{"formula": "monoclinic Hf2TiAl8N12", "sg": "Cm, #8", "case": "temperature: 300", "xc": "ML-r2SCAN", "isotropic average of the lattice thermal conductivity tensor at 300 K without isotopic disorder (phonon Boltzmann equation, r2SCAN meta-GGA) [W/mK]": 45}
{"formula": "Cu2HfI6", "sg": "C2/m", "case": "S on I's site", "xc": "an ML model of the study of a defect (r²SCAN, against HSE06's band edges)", "remark": "further charges may be stable", "energy of formation of the defect with the Fermi energy at the gap centre, in the growth limit that favours it [eV]": 0.6}
{"formula": "monoclinic SrCdIn", "sg": "C2/m, #12", "xc": "ML-r2SCAN", "ρ(300 K) [micro-ohm cm]": 34}
{"formula": "YSc on amorphous HfSiO4", "xc": "ML-r2SCAN", "remark": "a learned potential made the glass; this method failed a lab check", "effective metal work function [eV]": 3.7}
{"formula": "3C-SiC(100)–ErSi interface", "xc": "ML-r²SCAN with HSE06 band edges", "remark": "this method failed a lab check; 4f levels left out", "Schottky barrier to the conduction band [eV]": 0.5}
{"formula": "orthorhombic CsAgSiTe3", "sg": "Cmcm, #63", "case": "(0 1 0)-oriented surface", "xc": "ML-r2SCAN", "OH adsorption energy using the regularized-restored SCAN (r²SCAN) functional [eV]": 0.6}
{"formula": "triclinic Al4As2Se3", "sg": "P1, #1", "xc": "ML-HSE06", "estimated E_gap [eV]": 2.5}
{"formula": "monoclinic Hg3RuI8", "sg": "P2/m, #10", "xc": "ML-r²SCAN+rVV10, quasi-harmonic to first order", "average linear CTE at 300 K (r2SCAN) [ppm/°C]": 22}
{"formula": "a-Ga-Si-O-N (cation ratio Ga:Si = 58:42, N/(N+O) = 0.2)", "xc": "an ML model of a learned potential", "ρ [g/cc]": 3.5}
{"formula": "cubic LiMnFeGe", "sg": "F-43m, #216", "xc": "ML-r2SCAN", "ρ(300 K) [micro-ohm cm]": 41}
{"formula": "N-terminated diamond(110)–ZrIr2 interface", "xc": "ML-r2SCAN", "interfacial energy σ [J/m^2]": 5.1}
{"formula": "Fm-3m InTe(100) with a Cmc21 Ag2GeS3(100) overlayer", "xc": "ML-r²SCAN+rVV10", "remark": "this method failed a lab check", "work of separation [J/m^2]": 0.4}
{"formula": "monoclinic Ca2NiIr3Mn4", "sg": "C2/m, #12", "xc": "ML-r2SCAN", "formation enthalpy [eV/atom]": -0.4}
{"formula": "cubic manganese", "sg": "Pm-3n, #223", "case": "scandium dissolved at low concentration", "xc": "ML-r2SCAN", "impurity solution energy relative to its pure element [eV]": 0.3}
{"formula": "a-Ti0.7Zr0.3O2 gate dielectric on GaN", "xc": "ML-r²SCAN with hybrid band edges", "remark": "a learned potential made the glass; this method failed a lab check", "ΔEc (Ti0.7Zr0.3O2 relative to GaN) [eV]": 0.7}
{"formula": "orthorhombic barium pernitride", "sg": "Cmcm, #63", "case": "(0 1 0)-oriented surface", "xc": "ML-r2SCAN", "E_vac − EF [eV]": 1.9}